Compound	Symmetry	Method	Remark	Result
amorphous Ge0.9Si0.1O2 on SiGe	-	ML-r2SCAN with hybrid band edges	a learned potential made the glass; this method failed a lab check	conduction band offset Ec(insulator) − Ec(semiconductor) 1.1 eV
orthorhombic ScNb₂O₄	Pbcm, #57	ML-r2SCAN, quasi-harmonic to first order	-	r2SCAN-calculated average linear thermal expansivity at room temperature 5 10⁻⁶/K